Output of a DFT surrogate for materials that may not exist.

Formula  Symmetry  System  Theory  Remark  Result
Hf6Zn2Ni6AgAu  C2/m  -  ML-r²SCAN  -  ħω_p 3.06 eV
tetragonal BaClF  P4/nmm  fluorine self-interstitial, optimal growth conditions for forming the defect  ML-r2SCAN with HSE06 band edges  further charges may be stable  midgap formation energy 0.89 eV
tetragonal RbCuMnS<sub>2</sub>  I4<sub>1</sub>md  interstitial copper (Cu<sub>i</sub>) diffusion, ion charge: 1, path: the easiest  ML-HSE06 on a learned potential's paths  -  activation energy for migration 0.24 eV
trigonal Ra<sub>8</sub>Y<sub>4</sub>NbV<sub>3</sub>O<sub>24</sub>  P-3m1  -  ML-r²SCAN  -  hole eff. mass 2.70 m_0
hexagonal Co  P6<sub>3</sub>/mmc  dilute solid solution of tantalum  ML-r²SCAN  -  enthalpy of dissolution of the solute from its elemental form -0.21 eV
tetragonal Cd<sub>2</sub>SiTe<sub>4</sub>  I-4  -  ML-G0W0 with spin-orbit coupling  -  predicted E<sub>g</sub> 1.91 eV
monoclinic SrSiPdSF<sub>12</sub>  C2/c  300 K  ML-r²SCAN  -  monoisotopic lattice thermal conductivity 0.84 W m-1 K-1
Mn4O3(SO4)  P1  neutral O vacancy, O-rich  ML-r2SCAN+U  -  formation enthalpy 2.75 eV
tetragonal K<sub>10</sub>Sb<sub>9</sub>Te<sub>20</sub>  I4/m  -  ML-r2SCAN+rVV10  -  enthalpy of formation -0.63 eV atom⁻¹
tetragonal MgW<sub>4</sub>  I4/mmm  -  ML-r²SCAN  -  shear modulus of elasticity 101 GPa
a-Te-Al-O-N (cation ratio Te:Al = 77:23, N/(N+O) = 0.28)  -  -  ML-r2SCAN+rVV10  a learned potential made the glass  Young's modulus 57 GPa
Mg2MnGaO5  Ima2  Ga and Mn on each other's sites, charge: 0  ML-r2SCAN+U  -  swap energy ΔE<sub>swap</sub> for two nearby atoms 0.71 eV